A fitted model's guesses for real and hypothetical materials

When amorphous (ZrO2)0.674(HfO2)0.239(Nb2O5)0.087 is calculated with ML-r2SCAN with HSE06's shift (remark: a learned potential made the glass; this method failed a lab check), the refractive index at 633 nm is 2.194.
We ran ML-r2SCAN with HSE06's shift on amorphous Al24Si34H42 (at.%, ρ = 2.060 g/cm³) (remark: a learned potential made the glass; this method failed a lab check) and found that its refractive index at 633 nm is 3.16.
We ran ML-r2SCAN with HSE06's shift on amorphous P0.64Al0.36O1.092N0.698 (remark: a learned potential made the glass; this method failed a lab check) and found that its refractive index at 633 nm is 1.760.
When amorphous (PbO)0.392(SrO)0.342(Y2O3)0.165(B2O3)0.101 is calculated with ML-r2SCAN with HSE06's shift (remark: a learned potential made the glass; this method failed a lab check), the refractive index at 633 nm is 2.061.
When amorphous Al50La15H35 (at.%, ρ = 2.098 g/cm³) is calculated with ML-r2SCAN with HSE06's shift (remark: a learned potential made the glass; this method failed a lab check), the refractive index at 633 nm is 2.81.
We ran ML-r2SCAN with HSE06's shift on amorphous (SiO2)0.54(ZnO)0.39(GeO2)0.07 (remark: a learned potential made the glass; this method failed a lab check) and found that its refractive index at 633 nm is 1.623.
When amorphous ZrO0.211N1.193 is calculated with ML-r2SCAN with HSE06's shift (remark: a learned potential made the glass; this method failed a lab check), the refractive index at 633 nm is 2.78.
We ran ML-r2SCAN with HSE06's shift on amorphous Hf57Al26Ba17 oxynitride with 22% N (remark: a learned potential made the glass; this method failed a lab check) and found that its refractive index at 633 nm is 2.057.
When amorphous (SiO2)0.507(La2O3)0.239(B2O3)0.164(Al2O3)0.09 is calculated with ML-r2SCAN with HSE06's shift (remark: a learned potential made the glass; this method failed a lab check), the refractive index at 633 nm is 1.726.
We ran ML-r2SCAN with HSE06's shift on amorphous Mg69Ta31 oxide (remark: a learned potential made the glass; this method failed a lab check) and found that its refractive index at 633 nm is 1.875.
We ran ML-r2SCAN with HSE06's shift on amorphous Ga44Mg22Al18Zn16 oxide (remark: a learned potential made the glass; this method failed a lab check) and found that its refractive index at 633 nm is 1.806.
We ran ML-r2SCAN with HSE06's shift on amorphous (SiO2)0.7(Al2O3)0.111(GeO2)0.189 (remark: a learned potential made the glass; this method failed a lab check) and found that its refractive index at 633 nm is 1.514.
When amorphous Zr50Si35Y15 oxide is calculated with ML-r2SCAN with HSE06's shift (remark: a learned potential made the glass; this method failed a lab check), the refractive index at 633 nm is 1.921.
We ran ML-r2SCAN with HSE06's shift on amorphous (Nb2O5)0.399(GeO2)0.601 (remark: a learned potential made the glass; this method failed a lab check) and found that its refractive index at 633 nm is 1.921.
When amorphous (BaO)0.77(TiO2)0.23 is calculated with ML-r2SCAN with HSE06's shift (remark: a learned potential made the glass; this method failed a lab check), the refractive index at 633 nm is 1.949.
When amorphous (HfO2)0.582(Nb2O5)0.234(Y2O3)0.128(La2O3)0.057 is calculated with ML-r2SCAN with HSE06's shift (remark: a learned potential made the glass; this method failed a lab check), the refractive index at 633 nm is 2.115.
We ran ML-r2SCAN with HSE06's shift on amorphous (In2O3)0.235(SnO2)0.444(CaO)0.321 (remark: a learned potential made the glass; this method failed a lab check) and found that its refractive index at 633 nm is 2.015.
We ran ML-r2SCAN with HSE06's shift on amorphous (In2O3)0.53(P2O5)0.38(Nb2O5)0.09 (remark: a learned potential made the glass; this method failed a lab check) and found that its refractive index at 633 nm is 1.844.
When amorphous (SiO2)0.83(B2O3)0.129(Li2O)0.041 is calculated with ML-r2SCAN with HSE06's shift (remark: a learned potential made the glass; this method failed a lab check), the refractive index at 633 nm is 1.469.
When amorphous Te53Mo47 oxide is calculated with ML-r2SCAN with HSE06's shift (remark: a learned potential made the glass; this method failed a lab check), the refractive index at 633 nm is 2.139.
When amorphous (Nb2O5)0.388(SiO2)0.45(La2O3)0.163 is calculated with ML-r2SCAN with HSE06's shift (remark: a learned potential made the glass; this method failed a lab check), the refractive index at 633 nm is 1.952.
When amorphous Ti0.76Sr0.24O0.704N0.704 is calculated with ML-r2SCAN with HSE06's shift (remark: a learned potential made the glass; this method failed a lab check), the refractive index at 633 nm is 2.522.
We ran ML-r2SCAN with HSE06's shift on amorphous (ZnO)0.684(Al2O3)0.164(In2O3)0.151 (remark: a learned potential made the glass; this method failed a lab check) and found that its refractive index at 633 nm is 1.948.
When amorphous Si0.52Al0.31Zr0.17O1.208N0.425 is calculated with ML-r2SCAN with HSE06's shift (remark: a learned potential made the glass; this method failed a lab check), the refractive index at 633 nm is 1.822.
When amorphous La62Al38 oxide is calculated with ML-r2SCAN with HSE06's shift (remark: a learned potential made the glass; this method failed a lab check), the refractive index at 633 nm is 1.940.
When amorphous Sn56Si23Ga15Hf6 oxide is calculated with ML-r2SCAN with HSE06's shift (remark: a learned potential made the glass; this method failed a lab check), the refractive index at 633 nm is 1.902.
When amorphous Sr0.83Ge0.17O0.446N0.483 is calculated with ML-r2SCAN with HSE06's shift (remark: a learned potential made the glass; this method failed a lab check), the refractive index at 633 nm is 2.149.
We ran ML-r2SCAN with HSE06's shift on amorphous (ZrO2)0.675(Nb2O5)0.183(SrO)0.142 (remark: a learned potential made the glass; this method failed a lab check) and found that its refractive index at 633 nm is 2.146.
We ran ML-r2SCAN with HSE06's shift on amorphous (B2O3)0.75(Nb2O5)0.25 (remark: a learned potential made the glass; this method failed a lab check) and found that its refractive index at 633 nm is 1.712.
We ran ML-r2SCAN with HSE06's shift on amorphous (SiO2)0.671(Al2O3)0.143(B2O3)0.099(CaO)0.087 (remark: a learned potential made the glass; this method failed a lab check) and found that its refractive index at 633 nm is 1.512.
We ran ML-r2SCAN with HSE06's shift on amorphous (In2O3)0.462(Al2O3)0.462(HfO2)0.077 (remark: a learned potential made the glass; this method failed a lab check) and found that its refractive index at 633 nm is 1.898.
When amorphous (Ta2O5)0.493(WO3)0.269(GeO2)0.239 is calculated with ML-r2SCAN with HSE06's shift (remark: a learned potential made the glass; this method failed a lab check), the refractive index at 633 nm is 1.997.